Surrogate-model predictions

1. alpha-alumina [R-3c, rhombohedral], pair made of a Fe-for-Al substitution and a N-for-O substitution: ML-estimated HSE06 (remark: shallow levels aren't counted) (0/-1) CTL above the VBM 3.03 eV
2. zinc-blende boron arsenide, pair made of Cu at an interstitial site and H at an interstitial site: estimated HSE06 (remark: shallow levels aren't counted) (+1/0) CTL above the VBM 0.1 eV
3. wurtzite GaN [P63mc], S on N's site next to a vacancy of Ga: ML-HSE06 (remark: shallow levels aren't counted) (-1/-2) CTL above the VBM 1.89 eV
4. zinc-blende gallium arsenide, pair made of Ga on the As site and an Y-for-Ga substitution: surrogate HSE06 (remark: shallow levels aren't counted) (+1/0) CTL above the VBM 0.21 eV